Ag3NbS4 (P-43m), (111) surface, from the bulk band edges by ML-HSE06 hybrid DFT => electron affinity 3.23 eV
Na3MgMnFeCl10 (R3, no. 146) by ML-r2SCAN+U+rVV10 shifted to the HSE06 gap => predicted onset above band gap 0.069 eV
Ag2BiAlS4 (I-42m, no. 121), Sr dopant on an Ag site (Sr_Ag) by ML-HSE06 hybrid DFT (remark: further charges may be stable) => transition level below conduction band (+1/0) 0.08 eV
Ru2NiIn3 (P63/mmc) by ML-r2SCAN meta-GGA => mean sound speed 2.85 km/s
Y2Mg5Al3Ag7Ge4 (P-4m2, no. 115) by ML-r2SCAN meta-GGA => interband ε2 (0.75 eV) 33.5
Na10MgSn12 (P2_12_12_1, no. 19) by ML-r2SCAN meta-GGA => zero point energy 20.5 meV/atom
gadolinium arsenate (GdAsO4) (I4_1/amd, no. 141), T = 300 K by ML-r2SCAN meta-GGA => frequency below which heat is carried (90%) 158 cm-1
MnFeSn (Cmcm, no. 63) by ML-r2SCAN meta-GGA => elastic constant (C13) 53 GPa
NbCaFe4 (P-3m1, no. 164) by ML-r2SCAN meta-GGA => spin polarisation of current 32 %
LaPd5 contact to InAlP2(001) by ML-r2SCAN with HSE06 band edges (remark: this method failed a lab check) => hole barrier 1.08 eV
La3AsNP (P21/m) by ML-r2SCAN+rVV10 => lowest plasma frequency 0.24 eV
Mn3Nb8Si6NiGe (Cmcm, no. 63) by ML-r2SCAN meta-GGA => interband ε2 (2 eV) 22.3
ThNb2O7 (I2_13, no. 199) by ML-r2SCAN meta-GGA => vibrational free energy (50 K) 65.7 meV/atom
Sr5Co (Pmma) by ML-r2SCAN meta-GGA => density 3.01 g/cm³
RbSc3S5 (C2/m, no. 12) by ML-HSE06 hybrid DFT => predicted least direct gap 2.79 eV
La3YGa3Ni (Pm, no. 6) by ML-r2SCAN meta-GGA => interband ε2 (0.75 eV) 44.9